Surrogate-model predictions

## P4/nmm ZrS(001) on P-31m Ta2N(11-2-1)
estimated r2SCAN+rVV10 results
work of separation: 1.76 J/m²

## Pm-3m SrTiO3(100) on I-42d AgAlS2(101)
estimated r2SCAN+rVV10 results
work of separation: 0.88 J/m²

## film of PtS (110) on Ba3P4 (010)
estimated r2SCAN+rVV10 results
work of separation: 1.49 J/m²

## film of CrB4 (100) on Cu3Ge (001)
estimated r2SCAN+rVV10 results
work of separation: 3.46 J/m²

## Fe (110) deposited on rock salt-structured ZrC (110)
estimated r2SCAN+rVV10 results
remark: this method has passed no lab check, and failed one on pairs that react
work of separation: 4.54 J/m²

## P-4m2 InGaP2(100) [zincblende (110)] on Fd-3m MgAl2O4(110)
estimated r2SCAN+rVV10 results
work of separation: 1.15 J/m²

## P4/mmm CoPt(001) on P6322 Ni3N(0001)
estimated r2SCAN+rVV10 results
work of separation: 4.35 J/m²

## Pm-3m Ni3Ge(110) on R-3c InF3(0001)
estimated r2SCAN+rVV10 results
remark: this method failed a lab check: work of separation
work of separation: 1.32 J/m²

## film of GaSb (100) on SiSe2 (010)
estimated r2SCAN+rVV10 results
work of separation: 0.4 J/m²

## I-42m Cu2ZnGeS4(110) on Fm-3m Cs2GeF6(110)
estimated r2SCAN+rVV10 results
work of separation: 0.21 J/m²

## film of Pd (111) on MgGeN2 (100)
estimated r2SCAN+rVV10 results
remark: this method failed a lab check: work of separation
work of separation: 2.44 J/m²

## film of TaMoN (001) on CuAu3 (100)
estimated r2SCAN+rVV10 results
work of separation: 1.95 J/m²

## film of WSi2 (101) on NaI (110)
estimated r2SCAN+rVV10 results
remark: this method failed a lab check: work of separation
work of separation: 0.4 J/m²

## Zn (0001) deposited on X1 oxyorthosilicate-structured La2SiO5 (100)
estimated r2SCAN+rVV10 results
remark: this method failed a lab check: a work of adhesion's change between two substrates
work of separation: 0.77 J/m²

## film of WC (10-10) on AlInAs2 (112) [zincblende (110)]
estimated r2SCAN+rVV10 results
remark: this method failed a lab check: work of separation
work of separation: 1.72 J/m²

## film of Mg (10-10) on MgCu2 (110)
estimated r2SCAN+rVV10 results
work of separation: 2.14 J/m²